Formula & Functional & Conduction offset (film less substrate) [eV] \\
\hline
NaBr(100) on a RbAu(110) substrate & ML-r2SCAN+rVV10 with HSE06 band edges & 1.57 \\
LaAsTe(001) on a CrSBr(001) substrate & ML-r2SCAN+rVV10 with HSE06 band edges & 0.19 \\
In2Si2O7(010) on a SiO2(100) [I-42d] substrate, lattice match 2 & ML-r2SCAN+rVV10 with HSE06 band edges & -2.51 \\
HfSe2(0001) on a monoclinic HfZrO4(001) [ferroelectric hafnia (100)] substrate & ML-r2SCAN+rVV10 with HSE06 band edges & -2.19 \\
LaAsTe(101) on a ZnF2(100) substrate, lattice match 3 & ML-r2SCAN+rVV10 with HSE06 band edges & -0.33 \\
ZnO(11-20) on an YScO3(110) substrate & ML-r2SCAN+rVV10 with HSE06 band edges & -3.39 \\
Fm-3m Na2S(111) on I-42d CuGaS2(110) & ML-r2SCAN+rVV10 with HSE06 band edges & 0.82 \\
Se(10-10) on a LiB3O5(210) substrate & ML-r2SCAN+rVV10 with HSE06 band edges & -3.43 \\
Mg2GeO4(110) on a LiAlSi(110) substrate & ML-r2SCAN+rVV10 with HSE06 band edges & 0.84 \\
F-43m CdSe(110) on P-3m1 HfSe2(0001) & ML-r2SCAN+rVV10 with HSE06 band edges & 0.19 \\
AgI(110) on a Ga2AsP(100) [zincblende (110)] substrate & ML-r2SCAN+rVV10 with HSE06 band edges & -0.18 \\
ZnF2(100) on a ScAlO3(001) substrate & ML-r2SCAN+rVV10 with HSE06 band edges & -1.90 \\
P4/nmm SrTiN2(001) on Fd-3m Ge(100) & ML-r2SCAN+rVV10 with HSE06 band edges & -0.13 \\
Sr3V2O8(0001) on a Bi4Te3(10-14) substrate & ML-r2SCAN+rVV10 with HSE06 band edges & 2.26 \\
BaMgF4(010) on a BaZnF4(010) substrate & ML-r2SCAN+rVV10 with HSE06 band edges & 1.54 \\
ZrS2(0001) on a BaSnO3(100) substrate & ML-r2SCAN+rVV10 with HSE06 band edges & -1.15 \\